Estimates, from a fitted model

Columns: ML-estimated band gap E_g [eV]; ML-estimated highest phonon frequency [cm⁻¹]; ML-estimated static relative permittivity; ML-estimated room-temperature thermal conductivity [W/mK]
Ba9S15P4, 3.37 493 12.3 1.10
Ca0.02Cd0.98SnSb2 (calcium cadmium tin antimonide), 0.12 199 18.2 2.31
Sn0.4Tl4.6Te3, 0.40 139 53 0.382
CdSnSb2 (cadmium tin antimonide), 0.09 190 17.2 3.41
Ca3Gd2(PSe4)4, 2.05 453 12.5 1.02
Cs2Cd1.1Hg4.9S7, 1.79 338 14.5 0.450
Zn0.986Te0.755V0.2331Nb0.0259, 1.30 296 11.6 2.91
RbDyFeSe3, 1.07 245 11.5 1.12
Na3BaMnN3, 0.90 815 13.3 2.47
ZnSe0.98S0.02, 2.66 246 9.0 9.8
ZnTe0.61S0.39, 2.39 308 9.9 4.29
ZnTlAsSe4, 1.53 300 16.0 0.66
LaCu0.2Ag0.2Te2 (lanthanum copper silver telluride), 0.78 182 19.8 0.79
BeAlGeO4(OH) (space group P2_1/c, #14), 6.39 1772 7.2 6.3
Cs2BaNb2Se11, 1.51 321 11.2 0.52
CrSn0.05Ge0.95Se3, 1.00 351 12.7 2.21